# Estimates from a network trained on simulations for known or invented materials

Within ML-DFT-r2SCAN, SnZn2La8 (C2/m) is found to have a formation enthalpy of -0.29 eV/atom.
Within ML-r2SCAN+rVV10, C17H13N3O6 (P-1) is found to have an electron band mass of 8.5 m0.
Within ML-r2SCAN+D3, non-crystalline Ga18Ge11Te20Se51 (remark: a learned potential made the glass) is found to have a predicted electronic band gap ignoring tail states of 1.33 eV.
Hf3H5N5O3Zn (Cc) was studied in ML-DFT-HSE06, where its high-frequency relative permittivity equals 4.00.